Estimated by a model fitted to DFT

ML-estimated HSE06 predicts that the Na_Hf-Hf_i complex in baddeleyite-type HfO2 (remark: shallow levels aren't counted) has a location of ε(+1/0) above the valence band edge of 4.14 eV.

surrogate HSE06 predicts that a N_i interstitial beside Be at a Si site in α-quartz SiO2 has a E_B (neutral) of 4.5 eV.